Values estimated by a neural network for materials that may not exist (not calculations).

GaSb0.375As0.625/In0.25Al0.75As0.875Sb0.125 heterojunction on InAs0.75P0.25(001) by ML-HSE06 + spin-orbit coupling (remark: this method failed a lab check) → barrier height for electrons going from the first layer to the second layer 0.53 eV
Zn0.8125Mg0.1875O/In0.3125Al0.375Ga0.3125N heterojunction on GaN(0001) by ML-HSE06 + spin-orbit coupling (remark: this method failed a lab check) → barrier height for electrons going from the first layer to the second layer -0.34 eV
Al0.8125In0.1875P/Al0.25Ga0.75As0.8125Sb0.1875 heterojunction on AlAs0.375Sb0.625(001) by ML-HSE06 + spin-orbit coupling (remark: this method failed a lab check) → barrier height for electrons going from the first layer to the second layer 0.03 eV
ZnO/Ga0.8125Al0.1875N heterojunction on GaN(10−10) by ML-HSE06 + spin-orbit coupling (remark: this method failed a lab check) → barrier height for electrons going from the first layer to the second layer 0.54 eV
In0.1875Al0.8125As0.1875Sb0.8125/Al0.6875Ga0.3125As0.5625Sb0.4375 heterojunction on GaSb(001) by ML-HSE06 + spin-orbit coupling (remark: this method failed a lab check) → barrier height for electrons going from the first layer to the second layer -0.32 eV
In0.25Ga0.75As0.1875Sb0.8125/In0.4375Ga0.5625As0.375Sb0.625 on GaAs(110) by ML-HSE06 + spin-orbit coupling (remark: this method failed a lab check) → barrier height for electrons going from the first layer to the second layer -0.06 eV
Ga0.25Al0.75As/In0.25Ga0.75As0.6875P0.3125 heterojunction on GaAs(110) by ML-HSE06 + spin-orbit coupling (remark: this method failed a lab check) → barrier height for electrons going from the first layer to the second layer -0.27 eV
Al0.3125In0.6875P/Ge0.625Si0.375 heterojunction on Ge(110) by ML-HSE06 + spin-orbit coupling (remark: this method failed a lab check) → barrier height for electrons going from the first layer to the second layer -0.27 eV
In0.5625Al0.25Ga0.1875As/AlSb0.1875As0.8125 heterojunction on GaAs(001) by ML-HSE06 + spin-orbit coupling (remark: this method failed a lab check) → barrier height for electrons going from the first layer to the second layer 0.24 eV
Al0.625In0.375P/Al0.125Ga0.875As0.625P0.375 heterojunction on GaAs(001) by ML-HSE06 + spin-orbit coupling (remark: this method failed a lab check) → barrier height for electrons going from the first layer to the second layer 0.22 eV
In0.4375Ga0.5625P0.3125Sb0.6875/Al0.5625In0.4375As heterojunction on AlAs0.375Sb0.625(001) by ML-HSE06 + spin-orbit coupling (remark: this method failed a lab check) → barrier height for electrons going from the first layer to the second layer 0.05 eV
AlSb/Al0.1875In0.8125P heterojunction on InP(001) by ML-HSE06 + spin-orbit coupling (remark: this method failed a lab check) → barrier height for electrons going from the first layer to the second layer -0.33 eV
In0.125Al0.8125Ga0.0625N/Al0.9375In0.0625N heterojunction on AlN(0001) by ML-HSE06 + spin-orbit coupling (remark: this method failed a lab check) → barrier height for electrons going from the first layer to the second layer 0.48 eV
Ga0.875Al0.125Sb/Al0.625In0.375Sb heterojunction on GaSb(001) by ML-HSE06 + spin-orbit coupling (remark: this method failed a lab check) → barrier height for electrons going from the first layer to the second layer 0.36 eV
Ge0.5Si0.5/Sn0.0625Ge0.9375 heterojunction on Si0.59375Ge0.40625(001) by ML-HSE06 + spin-orbit coupling (remark: this method failed a lab check) → barrier height for electrons going from the first layer to the second layer 0.16 eV
GaN/In0.3125Al0.5625Ga0.125N on ZnO(0001) by ML-HSE06 + spin-orbit coupling (remark: this method failed a lab check) → barrier height for electrons going from the first layer to the second layer -0.21 eV
Ga0.6875In0.3125Sb/InAs heterojunction on GaSb(110) by ML-HSE06 + spin-orbit coupling (remark: this method failed a lab check) → barrier height for electrons going from the first layer to the second layer -0.87 eV
Ga0.125Al0.875As/Ga0.8125Al0.1875As heterojunction on InP(110) by ML-HSE06 + spin-orbit coupling (remark: this method failed a lab check) → barrier height for electrons going from the first layer to the second layer -0.53 eV
Al0.875In0.125N/In0.0625Al0.8125Ga0.125N heterojunction on ZnO(0001) by ML-HSE06 + spin-orbit coupling (remark: this method failed a lab check) → barrier height for electrons going from the first layer to the second layer 0.13 eV
Ga0.625In0.375As/Ga0.3125In0.6875P heterojunction on In0.5Al0.5As0.0625P0.9375(001) by ML-HSE06 + spin-orbit coupling (remark: this method failed a lab check) → barrier height for electrons going from the first layer to the second layer 0.32 eV
Ga0.25In0.75As/Cd0.875Hg0.125Te heterojunction on MgSe0.5Te0.5(001) by ML-HSE06 + spin-orbit coupling (remark: this method failed a lab check) → barrier height for electrons going from the first layer to the second layer 0.90 eV
In0.125Al0.875As0.4375P0.5625/AlSb0.3125As0.6875 heterojunction on In0.625Al0.375As(001) by ML-HSE06 + spin-orbit coupling (remark: this method failed a lab check) → barrier height for electrons going from the first layer to the second layer 0.31 eV
AlAs0.75Sb0.25/Zn0.5Mg0.5Te on Zn0.5Cd0.3125Mg0.1875Te(001) by ML-HSE06 + spin-orbit coupling (remark: this method failed a lab check) → barrier height for electrons going from the first layer to the second layer 0.78 eV
Sn0.09375Si0.90625/Mg0.75Zn0.25S heterojunction on GaAs(110) by ML-HSE06 + spin-orbit coupling (remark: this method failed a lab check) → barrier height for electrons going from the first layer to the second layer 0.52 eV
In0.125Al0.4375Ga0.4375As/Al0.375In0.625As heterojunction on GaSb(110) by ML-HSE06 + spin-orbit coupling (remark: this method failed a lab check) → barrier height for electrons going from the first layer to the second layer -0.01 eV
Ge0.75Si0.25/Ge0.40625Si0.59375 heterojunction on GaAs(001) by ML-HSE06 + spin-orbit coupling (remark: this method failed a lab check) → barrier height for electrons going from the first layer to the second layer -0.33 eV
In0.4375Al0.5625As0.25Sb0.75/Zn0.1875Cd0.8125S0.4375Te0.5625 heterojunction on InP(001) by ML-HSE06 + spin-orbit coupling (remark: this method failed a lab check) → barrier height for electrons going from the first layer to the second layer -0.58 eV
Zn0.4375Hg0.5625Te/ZnTe0.9375S0.0625 heterojunction on GaSb(001) by ML-HSE06 + spin-orbit coupling (remark: this method failed a lab check) → barrier height for electrons going from the first layer to the second layer 0.94 eV
Ge0.90625Sn0.09375/Si0.78125Ge0.21875 on GaAs(001) by ML-HSE06 + spin-orbit coupling (remark: this method failed a lab check) → barrier height for electrons going from the first layer to the second layer -0.47 eV
Al0.875Ga0.125As0.1875P0.6875Sb0.125/AlP heterojunction on GaAs(001) by ML-HSE06 + spin-orbit coupling (remark: this method failed a lab check) → barrier height for electrons going from the first layer to the second layer -0.22 eV
Ga0.6875In0.3125As/Al0.6875In0.3125As heterojunction on In0.625Al0.375P(110) by ML-HSE06 + spin-orbit coupling (remark: this method failed a lab check) → barrier height for electrons going from the first layer to the second layer 0.56 eV
In0.0625Al0.6875Ga0.25N/In0.25Al0.75N on AlN(0001) by ML-HSE06 + spin-orbit coupling (remark: this method failed a lab check) → barrier height for electrons going from the first layer to the second layer -0.64 eV